Estimates for ideal, clean interfaces

With ML-r2SCAN+rVV10, we obtain for WC-type ZrTe(101̄0) on top of rhombohedral RbTmO₂(101̄4) (remark: this method failed a lab check: work of separation) a work of separation per unit area of 0.39 J m-2.
Calculations on zinc-blende AlSb(111)A on top of hexagonal BaAgP(0001) with ML-r2SCAN+rVV10 yield a work of separation per unit area of 0.69 J m-2.
With ML-r2SCAN+rVV10, we obtain for oP₁₀-CrB₄(001) on top of trigonal CaCd₂Sb₂(0001) (remark: this method failed a lab check: work of separation) a work of separation per unit area of 1.57 J m-2.
With ML-r2SCAN+rVV10, we obtain for fcc Ag(100) on top of α-Pt₂Si(112) a work of separation per unit area of 2.38 J m-2.